SnNbO3 (R3); ML-r²SCAN; electron effective mass in the ab plane 1.59 m_0
Na2FeGeS4 (I-4); ML-r²SCAN; electron effective mass in the ab plane 5.9 m_0
YAg3Se3 (P-31m); ML-r²SCAN; electron effective mass in the ab plane 0.181 m_0
C2H3YO5 (I-42d); ML-r2SCAN+rVV10; electron effective mass in the ab plane 3.2 m_0
hexagonal perovskite Ba5Ta4O15; ML-r²SCAN; electron effective mass in the ab plane 0.75 m_0
Sr2CaBe3Sb2P2 (I4mm); ML-r2SCAN+rVV10; electron effective mass in the ab plane 0.256 m_0
Rb2ZrCl5Br (I4mm); ML-r2SCAN+rVV10; electron effective mass in the ab plane 1.80 m_0
AgNaZnSiTe4 (I-4); ML-r2SCAN+rVV10; electron effective mass in the ab plane 0.31 m_0
Ca3W2MoO9 (P-3m1); ML-r2SCAN+U; electron effective mass in the ab plane 0.96 m_0
Tl2PtBr2O4 (I4/mmm); ML-r2SCAN+rVV10; electron effective mass in the ab plane 0.48 m_0
Na3RbSe2O8 (P-3m1); ML-r²SCAN; electron effective mass in the ab plane 0.54 m_0
KBO2 (P41); ML-r²SCAN; electron effective mass in the ab plane 0.61 m_0
Y3Sc5SnO14 (P31m); ML-r²SCAN; electron effective mass in the ab plane 0.90 m_0
Cs2RuBrCl5 (I4mm); ML-r2SCAN+rVV10; electron effective mass in the ab plane 16.7 m_0
RbBaPuO4 (I4mm); ML-r²SCAN; electron effective mass in the ab plane 6.1 m_0
MnIn6Br8 (R-3); ML-r2SCAN+rVV10; electron effective mass in the ab plane 0.96 m_0
La2NdSb3O9 (R3); ML-r²SCAN; electron effective mass in the ab plane 1.34 m_0
CaTiO3 (R3c); ML-r²SCAN; electron effective mass in the ab plane 2.32 m_0
LaSbO3 (R3); ML-r²SCAN; electron effective mass in the ab plane 1.43 m_0
RbScW2O8 (P-3m1); ML-r²SCAN; electron effective mass in the ab plane 0.99 m_0
TeHfO4 (I41/a); ML-r²SCAN; electron effective mass in the ab plane 0.78 m_0
NaSrLuH6 (P-6); ML-r²SCAN; electron effective mass in the ab plane 1.80 m_0
CaY4Ge3O13 (P63); ML-r²SCAN; electron effective mass in the ab plane 0.64 m_0
PaCaF6 (P-31m); ML-r2SCAN+U+rVV10; electron effective mass in the ab plane 18.5 m_0
B2H5NO (R3c); ML-r2SCAN+rVV10; electron effective mass in the ab plane 1.17 m_0
Cs2PdBrCl5 (I4mm); ML-r2SCAN+rVV10; electron effective mass in the ab plane 0.84 m_0
KInCl2F2 (P4/mmm); ML-r2SCAN+rVV10; electron effective mass in the ab plane 0.53 m_0
KGaGeO4 (R-3); ML-r²SCAN; electron effective mass in the ab plane 0.44 m_0
Cs3Sc2(NH2)9 (R-3c); ML-r²SCAN; electron effective mass in the ab plane 0.67 m_0
LaZnInSe3 (P3m1); ML-r2SCAN+rVV10; electron effective mass in the ab plane 0.69 m_0
BF3 (P4/nmm); ML-r2SCAN+rVV10; electron effective mass in the ab plane 0.80 m_0
CdIn6Br8 (R-3); ML-r2SCAN+rVV10; electron effective mass in the ab plane 0.80 m_0